Estimates, from a fitted model

ML-estimated lattice constant a [Å]
YCo4Sb9Sn3 [Im-3, cubic] | 9.05
Zr2BiN2 [I4/mmm, tetragonal] | 3.526
Tb2InSi2 [P4/mbm, tetragonal] | 7.03
Tb2Pd1.93Cd0.8Pt0.2 [P4/mbm, tetragonal] | 8.37
Ca0.85Bi3Tm3.15 [I-43d, cubic] | 9.30
LiTiSb [P63mc, hexagonal] | 4.013
Ga6C3N2 [R3m] | 3.654
Mo3Os0.9Ru0.1 [Pm-3n] | 5.066
Zn2In3 [P63/mmc, hexagonal] | 5.282
LaCl0.99I0.01O [P4/nmm, tetragonal] | 4.142
PrAlS3 [R-3c, rhombohedral] | 7.42
W3Pt [Pm-3n] | 4.929
Ca2GdSbO6 [Fm-3m] | 7.65
RbDyTe2 [R-3m, rhombohedral] | 4.493
ZrB2N [R-3m, rhombohedral] | 3.225
BaInH4Pt [P213, cubic] | 7.47